Surrogate-model predictions for possibly hypothetical materials (not simulated directly)

Compound; Symmetry; System; Theory; Remark; Result
ScSiTe; P4/nmm; Sc/Si site exchange, charge: 0; ML-r²SCAN; -; energy required to interchange two atoms on nearby lattice sites 2.21 eV
Ba3SrNb2O9 (10-10) surface; P-3m1; -; ML-r²SCAN; -; valence band maximum below the vacuum level 4.39 eV
PdBi2 contact to ML tin disulfide; -; -; ML-r2SCAN+rVV10; -; ideal work of separation (unrelaxed) 0.43 J m⁻²
Sc3Bi2Se; Fddd; -; ML-r2SCAN+rVV10; -; unscreened plasma frequency 3.10 eV
Zn3PoO6 (01-15) surface; R3; from the bulk band edges; ML-r²SCAN; -; valence band maximum below the vacuum level 7.22 eV
SrScAlO4; Cmcm; -; ML-r²SCAN; -; average electron effective mass 0.98 m_0
ZrTi4Mn5; P4/mmm; -; ML-r²SCAN; -; bulk modulus B_0 82 GPa
MnFe (010) surface; Cm; -; ML-r2SCAN+rVV10; -; work function φ 4.43 eV
CsNaThHgF8; P21/c; -; ML-r²SCAN; -; m_h 11.1 m_0
Ba4Sb6O19; I23; N on O's site; ML-HSE; further charges may be stable; charge-state transition level (0/+) referenced to the VBM 0.57 eV
lanthanum zirconate (110) [Fd-3m]/indium phosphide (110) [F-43m] interface; -; -; ML-r2SCAN+rVV10; this method failed a lab check; work of separation W_sep 0.59 J m⁻²
ScMoSn4; Amm2; -; ML-r²SCAN; -; predicted E_gap 0.00 eV